# Properties predicted by machine learning for known or invented materials (not first-principles results)

When rhombohedral Ba2NiB6O12 [No. 148] is calculated with ML-r²SCAN+U and HSE06, the sub-bandgap reflectance is 0.0667.
We ran ML-DFT (r2SCAN) on monoclinic K5NbO5 [No. 15] and found that its sub-bandgap reflectance is 0.0612.